Approximate values from a learned model for known or invented materials.

ML-DFT-r2SCAN run on InNb6Si2 (Immm, No. 71) finished: plasma frequency ωp = 2.57 eV
ML-DFT-r2SCAN run on Mn2SiRh (Imm2) finished: plasma frequency ωp = 2.49 eV
ML-DFT-r2SCAN run on NS3Sc8Se4 (R-3m, No. 166) finished: plasma frequency ωp = 2.58 eV
ML-DFT-r2SCAN run on AuIrMg2 (I4/mmm, No. 139) finished: plasma frequency ωp = 6.11 eV
ML-DFT-r2SCAN run on Au4CuPdZn6 (P4/mmm, No. 123) finished: plasma frequency ωp = 8.23 eV
ML-DFT-r2SCAN run on IrRuSb6 (C2/m, No. 12) finished: unscreened plasma frequency ωp from the r²SCAN functional = 1.92 eV
ML-r²SCAN+rVV10 run on La2YBi3 (Immm) finished: plasma frequency ωp = 1.42 eV
ML-DFT-r2SCAN run on Ti7Mn2Fe4Si (R3m) finished: plasma frequency ωp = 2.58 eV